Rough figures, taken from calculations and perturbed at random

When the 1NN complex of Sn on the Hf sublattice with the Nb_Hf substitutional defect in monoclinic HfO2 in P21/c is calculated with approximate HSE06, the binding energy (Fermi level at the conduction band's bottom) is -0.26 eV. We ran approximate r2SCAN on Ge_Al with a neighbouring V_Al in Al in Fm-3m (fcc) and found that its migration barrier (in all three dimensions) is 0.82 eV. When a single N atom replacing S as a nearest neighbour of the Mo vacancy in bulk 2H-MoS2 is calculated with approximate HSE06 (remark: N_S–v_Mo can rearrange into a lower defect), the binding energy (positive if they attract) (between neutral defects) is 0.84 eV. We ran approximate HSE06 on a complex of indium substituting for gallium and magnesium on the gallium site in β-Ga2O3 and found that its binding energy of the complex formed via In_Ga(0) + Mg_Ga(-1) → In_Ga–Mg_Ga(-1) is -0.18 eV. When the N_O-Si_Al pair in α-Al2O3 is calculated with approximate HSE06, the E(+1/0) − E_VBM is 2.23 eV. When diffusing Ti interstitials in charge state +4 in MgO (rock-salt) is calculated with approximate r2SCAN (remark: In r2SCAN another form that isn't compact lies up to 0.3 eV below the one that the barrier counts from), the hopping barrier for long-range diffusion (in all three dimensions) is 2.81 eV. We ran approximate HSE06 on a nearest-neighbor pair of Zr at a La site and Ge substituting for La in hexagonal La2O3 and found that its defect-pair binding energy for Ge_La(+1) + Zr_La(+1) → Ge_La–Zr_La(+2) is 0.54 eV. We ran approximate HSE06 on In substituting for Ga paired with In substituting for Ga in wurtzite GaN and found that its pair binding energy for a Fermi level at mid-gap is -0.11 eV.